Estimated by a model fitted to DFT

{"formula": "4H-SiC", "case": "Na at an interstitial site directly beside Be on the Si sublattice", "xc": "ML-HSE06", "remark": "shallow levels aren't counted", "thermodynamic 0/-1 level above the valence band [eV]": 0.55}
{"formula": "diamond cubic Si", "sg": "Fd-3m", "case": "Ag on the Si sublattice as a nearest neighbour of Pt substituting for Si", "xc": "ML-predicted HSE06", "remark": "shallow levels aren't counted", "ε(+1/0) above the valence band maximum [eV]": 0.3}
{"formula": "HfO2", "sg": "Pca21", "case": "C on Hf's site next to Lu on Hf's site", "xc": "surrogate HSE06", "remark": "shallow levels aren't counted", "transition level above valence band (+1/0) [eV]": 1.05}
{"formula": "wurtzite GaN", "sg": "P63mc", "case": "vacancy of N next to a vacancy of N", "xc": "ML-estimated HSE06", "remark": "shallow levels aren't counted", "energy of the +2/+1 transition above the valence band top [eV]": 2.4}